At the ML-r2SCAN level, intermetallic Ti3NbSn2 [P-3m1, trigonal] shows a minimum plasma energy ħω_p of 2.15 eV.
At the ML-r2SCAN level, Ce28TaBi21P7N [P6_3/mmc, hexagonal] shows a minimum plasma energy ħω_p of 0.64 eV.
According to ML-r2SCAN, intermetallic HfRuFe2 [P4/mmm, tetragonal] has a minimum plasma energy ħω_p of 3.62 eV.
At the ML-r2SCAN level, Er5Ga3Fe3Co2Ge6Te5 [C2/m, monoclinic] shows a minimum plasma energy ħω_p of 0.78 eV.
According to ML-r2SCAN, MnPb [P4/mmm] has a minimum plasma energy ħω_p of 4.17 eV.
At the ML-r2SCAN+rVV10 level, Zr3AsPSe [I4/mmm, tetragonal] shows a minimum plasma energy ħω_p of 2.78 eV.
At the ML-r2SCAN level, intermetallic La3Au3Zn8 [Immm, orthorhombic] shows a minimum plasma energy ħω_p of 2.80 eV.
At the ML-r2SCAN+rVV10 level, neptunium gallium telluride (Np5GaTe4) [I4/m, tetragonal] shows a minimum plasma energy ħω_p of 1.52 eV.
According to ML-r2SCAN, La4Y3In3N4O [Pmm2, orthorhombic] has a minimum plasma energy ħω_p of 0.91 eV.
At the ML-r2SCAN level, Ca6Zn2Ga7PdRh12 [Cmcm] shows a minimum plasma energy ħω_p of 2.34 eV.
At the ML-r2SCAN level, calcium lanthanum silver silicide (CaLaAgSi3) [Fmmm, orthorhombic] shows a minimum plasma energy ħω_p of 2.32 eV.
At the ML-r2SCAN level, intermetallic Ba4AgSn [C2/c, monoclinic] shows a minimum plasma energy ħω_p of 1.15 eV.
At the ML-r2SCAN level, intermetallic Ca8Cu5Ni3Pt4 [Pmma, orthorhombic] shows a minimum plasma energy ħω_p of 2.12 eV.
According to ML-r2SCAN+rVV10, ordered Pt4Sb1.5As1.5 [C2, monoclinic] has a minimum plasma energy ħω_p of 2.47 eV.
According to ML-r2SCAN, Al8CrCuAg26 [P4/mmm] has a minimum plasma energy ħω_p of 5.87 eV.
According to ML-r2SCAN, intermetallic Sn6Rh2Au [Immm, orthorhombic] has a minimum plasma energy ħω_p of 4.21 eV.
According to ML-r2SCAN, yttrium magnesium rhodium silicide (YMgRhSi2) [C2/m, monoclinic] has a minimum plasma energy ħω_p of 2.51 eV.
According to ML-r2SCAN, intermetallic Ba2Ga5Li [Cmcm, orthorhombic] has a minimum plasma energy ħω_p of 1.77 eV.
At the ML-r2SCAN level, intermetallic TaNb2Ga3Rh5 [Pbam, orthorhombic] shows a minimum plasma energy ħω_p of 2.01 eV.
According to ML-r2SCAN, Ti3Mo2C3N2 [R-3m, rhombohedral] has a minimum plasma energy ħω_p of 3.56 eV.
According to ML-r2SCAN+rVV10, Tl2Sr4Y3O2 [I4/mmm] has a minimum plasma energy ħω_p of 0.76 eV.
According to ML-r2SCAN, Hf12Zr4Sc14Ni6Sn15 [P-3m1, trigonal] has a minimum plasma energy ħω_p of 1.37 eV.
At the ML-r2SCAN level, intermetallic La8Y2Cu4Pd [P3m1, trigonal] shows a minimum plasma energy ħω_p of 1.80 eV.
According to ML-r2SCAN, intermetallic La3IrMg [P-1, triclinic] has a minimum plasma energy ħω_p of 1.94 eV.
According to ML-r2SCAN, La2VSi [Ama2] has a minimum plasma energy ħω_p of 1.32 eV.
According to ML-r2SCAN, Ca4Si6GeSbPd8 [I-4, tetragonal] has a minimum plasma energy ħω_p of 2.88 eV.
At the ML-r2SCAN level, intermetallic Sr2Au3GaSn4 [P-4m2, tetragonal] shows a minimum plasma energy ħω_p of 2.64 eV.
According to ML-r2SCAN, intermetallic Ba3Ga3Ag2Rh2 [Pmm2, orthorhombic] has a minimum plasma energy ħω_p of 1.90 eV.
At the ML-r2SCAN level, intermetallic Ca6La5PdPt [R3, rhombohedral] shows a minimum plasma energy ħω_p of 1.47 eV.
According to ML-r2SCAN, intermetallic Fe6Pd5Au [Immm, orthorhombic] has a minimum plasma energy ħω_p of 6.11 eV.
According to ML-r2SCAN, strontium rhodium silicide (Sr2RhSi) [P4/mmm, tetragonal] has a minimum plasma energy ħω_p of 1.90 eV.
According to ML-r2SCAN, calcium ruthenium arsenide (CaRu5As3) [Cmcm, orthorhombic] has a minimum plasma energy ħω_p of 1.66 eV.